Machine-learning estimates, not calculations

compound & functional & remark & separation work [J m⁻²] \\
\hline
TlCl(100) (Pm-3m)/NaCl(110) (Fm-3m) interface & ML-r2SCAN+rVV10 & - & 0.25 \\
CoGe2(201) (Cmce)/Cs2S3(010) (Cmc21) interface & ML-r2SCAN+rVV10 & this method failed a lab check: work of separation & 0.39 \\